# Properties predicted by machine learning for real and hypothetical materials (not simulated directly)

formula; space group; method; r2SCAN band gap before spin-orbit correction [eV]
Co3Sb2AsO12; C2/c; ML-r²SCAN; 0.96
K2Li4Lu4Se9; C2/m; ML-r²SCAN; 2.22
Cs2ZnSrCl6; Fm-3m; ML-r²SCAN; 5.02
C5H8FPO2; P212121; ML-r²SCAN; 5.44
Rb2AgAl3F12; R-3m; ML-r²SCAN; 4.14
K3AcS3; P213; ML-r²SCAN; 3.23
SrZr3Cd2Ge6O21; P21/c; ML-r²SCAN; 3.99
Mg2Al2Te4S; P-3m1; ML-r²SCAN; 1.48
Ag3CuSe2; I4132; ML-r²SCAN; 0.28
K2SnMo3O12; R-3m; ML-r²SCAN; 3.13
C17H13AgBrN3Pt; P-1; ML-r²SCAN; 2.14
GaTiO3; R32; ML-r²SCAN; 0.88